Values estimated by a neural network for materials that may not exist:

[ML-r2SCAN+rVV10] Fr2FCl (R-3m, rhombohedral): effective mass (holes) = 5 m_e
[ML-DFT-r2SCAN] CaAs2O6 (C2/c, monoclinic): optical dielectric constant calculated with r2SCAN = 2.9
[ML-r2SCAN+rVV10 with HSE06 band edges] ZnRh2O4(110) deposited on Ca4Sb2O(001): valence band discontinuity ΔEv (positive if higher in ZnRh2O4) = -1.4 eV
[ML-DFT-r2SCAN] CaNi5 (P6/mmm), (10-11) surface: WF = 3.9 eV
[ML-r2SCAN+rVV10] AlN(10-10) on top of Si(110) (remark: this method failed a lab check): ideal work of separation = 2.3 J/m²
[ML-DFT-r2SCAN] a-Al0.8Sr0.11B0.09O0.457N0.658 (remark: a learned potential made the glass): static dielectric constant = 10
[ML-r2SCAN+rVV10] Pt3Sn(111) contact to 1L-PbI2: unrelaxed work of adhesion = 0.3 J/m²
[ML-DFT-r2SCAN] Nd3Ga5Si3O18 (P3): αV/3 at room temperature = 5 ppm/°C
[ML-DFT-r2SCAN] VNi2Ga/AlGaSb2(001): interfacial energy = 0.7 J/m²
[ML-r2SCAN+rVV10] RbZnAg3BiCl9 (Cm, monoclinic): estimated band gap = 2.7 eV
[ML-DFT-r2SCAN] IrS2 (Cmcm) (remark: without LO-TO splitting): top zone-centre optical mode = 441 cm⁻¹
[ML-r2SCAN+U] Mg3Fe3(VO4)4 (P1, triclinic) (remark: without LO-TO splitting): top zone-centre optical mode = 877 cm⁻¹